ML-r²SCAN+rVV10 gives Bi9 Hf10 Y5 (R-3c, rhombohedral) a vibrational free energy at 298 K of -55 meV per atom.